A Br dopant on an O site (Br_O) in Y2Si2O7 (P2_1/c) was studied in ML-HSE06 (remark: further charges may be stable), where its (0/−1) acceptor level above the valence band equals 5.33 eV. Within ML-r²SCAN+U, MgZnMnO4 (Imma) is found to have a compression modulus of 170 GPa. Within ML-r²SCAN, a pair of Fe_Mo and Mo_Fe antisite defects in Fe12Re9Mo3C2 (I-4) (charge: 0) is found to have a close anti-site pair energy of 0.34 eV. the interface between PtCoO2 and Si(100) was studied in ML-r²SCAN with HSE06 band edges (remark: this method failed a lab check), where its electron injection barrier equals 0.38 eV.